Estimated by a model fitted to DFT

Formula  Method  Remark  Result
TiC(001) (rock salt type) with a Cu(001) overlayer  ML-estimated r2SCAN+rVV10  this method has passed no lab check, and failed one on pairs that react  separation work 2.43 J/m²
P21/m TaSe3(001) on P4mm BaTiO3(110)  ML-estimated r2SCAN+rVV10  this method failed a lab check: work of separation  ideal work of separation (W_sep) 0.63 J/m²
cubic PbTiO3(110)/NaScO2(10-14)  ML-estimated r2SCAN+rVV10  -  ideal work of separation (W_sep) 1.05 J/m²
P-3m1 Pr2O3(0001) on Fm-3m LuN(100)  ML-estimated r2SCAN+rVV10  -  ideal work of separation (W_sep) 1.26 J/m²
Cu2HgSiTe4(001)/LaAsTe(101)  ML-estimated r2SCAN+rVV10  -  ideal work of separation (W_sep) 0.54 J/m²
P63/mmc NiSb(10-11) on Pm-3m VRh3(100)  ML-estimated r2SCAN+rVV10  -  ideal work of separation (W_sep) 3.7 J/m²
ZrTe5(010)/PtSb(10-11)  ML-estimated r2SCAN+rVV10  -  ideal work of separation (W_sep) 0.84 J/m²
Pt3Sn(111) on PbF2(110) (fluorite structure)  ML-estimated r2SCAN+rVV10  this method failed a lab check: a work of adhesion's change between two substrates  separation work 0.62 J/m²